# Estimates from a network trained on simulations for real and hypothetical materials

β-Ga1.25Al0.75O3/β-In0.5Al1.5O3 interface, (−201) orientation, at the in-plane lattice constant of β-Al1.25In0.5Ga0.25O3; an ML model of a dielectric-dependent hybrid + spin-orbit coupling (remark: this method failed a lab check); valence band offset ΔE_v (positive if lower in β-Al1.5In0.5O3) 0.02 eV
SrHfO3/Bi0.5La0.5InO3 interface, (001) orientation, at the in-plane lattice constant of PrScO3; an ML model of a dielectric-dependent hybrid + spin-orbit coupling (remark: this method failed a lab check); valence band offset ΔE_v (positive if lower in La0.5Bi0.5InO3) -1.20 eV
β-Al0.5In0.25Ga1.25O3/β-In0.25Al0.75GaO3 interface, (010) orientation, at the in-plane lattice constant of β-Al0.5In0.5GaO3; an ML model of a dielectric-dependent hybrid + spin-orbit coupling (remark: this method failed a lab check); valence band offset ΔE_v (positive if lower in β-Al0.75In0.25GaO3) 0.08 eV
BaTiO3/Y0.5La0.5ScO3 interface, (001) orientation, at the in-plane lattice constant of NdGaO3; an ML model of a dielectric-dependent hybrid + spin-orbit coupling (remark: this method failed a lab check); valence band offset ΔE_v (positive if lower in La0.5Y0.5ScO3) 0.21 eV
YLuO3/Sr0.5Pb0.5Zr0.5Ge0.5O3 interface, (001) orientation, at the in-plane lattice constant of SrZrO3; an ML model of a dielectric-dependent hybrid + spin-orbit coupling (remark: this method failed a lab check); valence band offset ΔE_v (positive if lower in Sr0.5Pb0.5Zr0.5Ge0.5O3) -0.08 eV
CaZr0.5Sn0.5O3/BiYO3 on Sr0.5Pb0.5SnO3(001); an ML model of a dielectric-dependent hybrid + spin-orbit coupling (remark: this method failed a lab check); valence band offset ΔE_v (positive if lower in BiYO3) -1.68 eV
La0.5Bi0.5InO3/PbSnO3 on LSAT(001); an ML model of a dielectric-dependent hybrid + spin-orbit coupling (remark: this method failed a lab check); valence band offset ΔE_v (positive if lower in PbSnO3) 0.30 eV
BaTiO3/K0.5Na0.5NbO3 on SrTiO3(001); an ML model of a dielectric-dependent hybrid + spin-orbit coupling (remark: this method failed a lab check); valence band offset ΔE_v (positive if lower in K0.5Na0.5NbO3) 0.36 eV